Surrogate-model predictions

Q: What does ML-predicted r²SCAN+rVV10 give for the Nb (110)/W-terminated W2B (001) (CuAl2 structure) interface (remark: this method has passed no lab check, and failed one on pairs that react)?
A: The work of separation is 5.7 J m⁻².

Q: What does ML-predicted r²SCAN+rVV10 give for Fm-3m Ca(110) on P63/mmc Mg(10-10)?
A: The work of separation is 1.14 J m⁻².

Q: What does ML-predicted r²SCAN+rVV10 give for Pb (111) on CdAs2 (100) (remark: this method failed a lab check: work of separation)?
A: The work of separation is 0.79 J m⁻².

Task: estimate the ML-predicted r²SCAN+rVV10 result for rhombohedral GeTe (11-20) on CuBS2 (101).
Answer: work of separation 0.98 J m⁻²

Task: estimate the ML-predicted r²SCAN+rVV10 result for I41md TaP(103) on Cmcm ZrSi2(021).
Answer: work of separation 2.07 J m⁻²

Task: estimate the ML-predicted r²SCAN+rVV10 result for SnS (100) on VS4 (11-1).
Answer: work of separation 0.31 J m⁻²

Task: estimate the ML-predicted r²SCAN+rVV10 result for Pt(111) on BaO-ended BaSnO3(001) (cubic perovskite structure) (remark: this method failed a lab check: a work of adhesion's change between two substrates).
Answer: work of separation 0.9 J m⁻²

Q: What does ML-predicted r²SCAN+rVV10 give for WN (10-10) on MgB2 (10-11)?
A: The work of separation is 2.08 J m⁻².